Machine-learning estimates, not calculations

| compound | space group | case | functional | result |
|---|---|---|---|---|
| quartz (SiO2) | P3221 | Si vacancy next to an extra, interstitial F atom | surrogate HSE06 | fixed-charge binding energy (q = +1) 2.89 eV |
| 4H-SiC | - | Bi on Si's site next to interstitial F | surrogate HSE06 | binding energy (positive if they attract) (Bi_Si(+1) + F_i(+1) → Bi_Si–F_i(+2)) -0.24 eV |